Estimates, from a fitted model

Columns: ML-estimated atomic volume [Å³]; ML-estimated incompressibility [GPa]; ML-estimated formation enthalpy [eV/at.]
Cs2CrHC6N6 [P21/c, monoclinic], 19.22, 18.4, -0.10
Yb7InGe12Pd4 [P4/m, tetragonal], 19.56, 90, -0.73
YbMn2AsBi, 24.0, 47.9, -0.57
Sc10Pb6O21, 13.73, 115, -2.96
CdB4H4N8, 10.36, 27.9, -0.36
Tl2S3As3O12, 16.17, 19.1, -1.30
KLiSi2H4O7, 10.86, 39.0, -2.19
Mn0.5Ga0.5H8C5NCl3O, 12.77, 12.1, -0.43
NdSrH3CrO7, 12.03, 58, -2.21
PdB, 10.32, 209, -0.20
RbGaI4, 43.9, 10.5, -1.01
MgZr4O4, 13.35, 173, -2.66
SrAg2HfS4 [I-42m, tetragonal], 22.8, 46.0, -1.28
Pt4SeS3, 18.82, 127, -0.40
H8AuC2O2BrN4, 11.23, 14.7, -0.34
Al3P12Si4, 17.36, 90, -0.39